{"formula": "Ni(001)–β-NaFeO2-type LiGaO₂(010) interface", "xc": "ML-r²SCAN+rVV10 with HSE06 band edges", "n-type barrier height [eV]": 1.61}
{"formula": "a-Hf₀.₄₇La₀.₄₄Pb₀.₀₆Te₀.₀₃O₁.₇₂", "xc": "ML-r²SCAN with HSE06's shift", "remark": "a learned potential made the glass; this method failed a lab check", "estimated Tauc optical gap [eV]": 4.33}